# Output of a DFT surrogate (not simulated directly)

compound	symmetry	case	functional	remark	result
Ag₂HgSnTe₃S	#8	N dopant on a Te site, growth conditions most conducive to defect formation	ML-r²SCAN+rVV10 with HSE06 band edges	further charges may be stable	defect formation energy at mid-gap 3.65 eV
CuZn2GaTe4	Pc	interstitial H	an ML model of the study of a defect (r²SCAN, against HSE06's band edges)	further charges may be stable	defect formation energy at mid-gap under the most favorable growth conditions 1.92 eV
SiO2	C2/c	interstitial Ca	an ML model of the study of a defect (r²SCAN, against HSE06's band edges)	further charges may be stable	defect formation energy at mid-gap under the most favorable growth conditions 1.92 eV
promethium sulfide Pm₂S₃	#167	S on the Pm site, growth conditions most conducive to defect formation	ML-r²SCAN with HSE06 band edges	further charges may be stable	defect formation energy at mid-gap 2.15 eV
zinc gallium oxide ZnGa₂O₄	#74	N dopant on an O site, growth conditions most conducive to defect formation	ML-r²SCAN with HSE06 band edges	further charges may be stable	defect formation energy at mid-gap 2.45 eV
Hf2SiO6	C2/c	Zn on Si's site, in the growth that favours it most	ML-r²SCAN with HSE06 band edges	further charges may be stable	defect formation energy at mid-gap 0.75 eV
Pt3P2S8	P-3m1	S vacancy, in the growth that favours it most	ML-r²SCAN+rVV10 with HSE06 band edges	further charges may be stable	defect formation energy at mid-gap 1.13 eV
ordered Sc₀.₁₂₅In₀.₈₇₅N	#8	Fe interstitial	an ML model of the study of a defect (r²SCAN, against HSE06's band edges)	further charges may be stable	defect formation energy at mid-gap under the most favorable growth conditions 1.11 eV
GeO	Pca21	Tl on Ge's site, in the growth that favours it most	ML-r²SCAN+rVV10 with HSE06 band edges	further charges may be stable	defect formation energy at mid-gap 0.27 eV
C₉H₆N₃O₇Tb	#2	Fe dopant on a C site, growth conditions most conducive to defect formation	ML-r²SCAN with HSE06 band edges	further charges may be stable	defect formation energy at mid-gap 2.51 eV
nickel niobium oxide Ni₄Nb₂O₉	#165	O monovacancy, growth conditions most conducive to defect formation	ML-r²SCAN with HSE06 band edges	further charges may be stable	defect formation energy at mid-gap 1.32 eV
gudmundite (FeSbS)	-	Cl dopant on a S site, growth conditions most conducive to defect formation	ML-r²SCAN with HSE06 band edges	further charges may be stable	defect formation energy at mid-gap 1.48 eV
CdSiO₃	#221	Ga dopant on a Si site	an ML model of the study of a defect (r²SCAN, against HSE06's band edges, with one trapped carrier's self-interaction removed)	further charges may be stable	defect formation energy at mid-gap under the most favorable growth conditions -0.21 eV
ordered ZnTe₀.₂₅Se₀.₇₅	#215	F dopant on a Te site, growth conditions most conducive to defect formation	ML-r²SCAN+rVV10 with HSE06 band edges	further charges may be stable	defect formation energy at mid-gap 1.18 eV
Bi2Te2O5(TeO3)2	P21/c	interstitial H, in the growth that favours it most	ML-r²SCAN with HSE06 band edges	further charges may be stable	defect formation energy at mid-gap 0.44 eV
ordered Hg₀.₅Mg₀.₅Se	#33	Se monovacancy, growth conditions most conducive to defect formation	ML-r²SCAN+rVV10 with HSE06 band edges	further charges may be stable	defect formation energy at mid-gap 1.53 eV
LiAlTeAs₂Se₄	#21	Rh dopant on a Li site, growth conditions most conducive to defect formation	ML-r²SCAN with HSE06 band edges	further charges may be stable	defect formation energy at mid-gap 1.38 eV
Ge₃ZrMo₂O₉	#8	Mo monovacancy, growth conditions most conducive to defect formation	ML-r²SCAN with HSE06 band edges	further charges may be stable	defect formation energy at mid-gap 1.90 eV
BaMg2P2	P-3m1	S on P's site, in the growth that favours it most	ML-r²SCAN+rVV10 with HSE06 band edges	further charges may be stable	defect formation energy at mid-gap -0.18 eV
zinc tin oxide ZnSnO₃	#161	Al dopant on a Sn site, growth conditions most conducive to defect formation	ML-r²SCAN with HSE06 band edges	further charges may be stable	defect formation energy at mid-gap 1.68 eV
Ba3PbZrS6	R-3c	Zr on Ba's site, in the growth that favours it most	ML-r²SCAN with HSE06 band edges	further charges may be stable	defect formation energy at mid-gap 1.29 eV
ordered Ge₀.₇₅Si₀.₂₅	#115	Co interstitial	an ML model of the study of a defect (r²SCAN, against HSE06's band edges)	further charges may be stable	defect formation energy at mid-gap under the most favorable growth conditions 2.88 eV
cesium manganese scandium selenide CsMnScSe₃	#38	Cs on the Mn site, growth conditions most conducive to defect formation	ML-r²SCAN+rVV10 with HSE06 band edges	further charges may be stable	defect formation energy at mid-gap 2.27 eV
CaCdAsF	#129	F monovacancy, growth conditions most conducive to defect formation	ML-r²SCAN with HSE06 band edges	further charges may be stable	defect formation energy at mid-gap 0.87 eV
mercury rhodium selenide HgRh₂Se₄	#227	Na interstitial, growth conditions most conducive to defect formation	ML-r²SCAN with HSE06 band edges	further charges may be stable	defect formation energy at mid-gap 1.28 eV
B4SbP3	P-43m	Mg on B's site, in the growth that favours it most	ML-r²SCAN+rVV10 with HSE06 band edges	further charges may be stable	defect formation energy at mid-gap 2.88 eV
lead selenide PbSe	#225	Li dopant on a Pb site, growth conditions most conducive to defect formation	ML-r²SCAN+rVV10 with HSE06 band edges	further charges may be stable	defect formation energy at mid-gap -0.18 eV
Ca₂₃InPaW₇O₄₈	#2	Cl dopant on an O site, growth conditions most conducive to defect formation	ML-r²SCAN with HSE06 band edges	further charges may be stable	defect formation energy at mid-gap 0.63 eV
Ba₁₈GeBi₉As₅	#220	P dopant on an As site, growth conditions most conducive to defect formation	ML-r²SCAN+rVV10 with HSE06 band edges	further charges may be stable	defect formation energy at mid-gap 0.07 eV
Sc₃ONS₂	#12	Mn dopant on a Sc site, growth conditions most conducive to defect formation	ML-r²SCAN with HSE06 band edges	further charges may be stable	defect formation energy at mid-gap 1.39 eV
sodium uranium oxide Na₂UO₄	#10	N dopant on an O site, growth conditions most conducive to defect formation	ML-r²SCAN with HSE06 band edges	further charges may be stable	defect formation energy at mid-gap 3.36 eV
Sr3AlAs3	Cmce	Ag on Al's site, in the growth that favours it most	ML-r²SCAN+rVV10 with HSE06 band edges	further charges may be stable	defect formation energy at mid-gap 0.89 eV